Estimates for ideal, clean interfaces

Ti (0001) [P63/mmc] grown on Ba2In2O5 (100) [Ima2] / surrogate r²SCAN+rVV10 (remark: this method failed a lab check: work of separation) / ideal work of separation: 4.44 J/m2
VRh3 (110) [Pm-3m] grown on BaMoO4 (001) [I41/a] / surrogate r²SCAN+rVV10 (remark: this method failed a lab check: work of separation) / ideal work of separation: 1.27 J/m2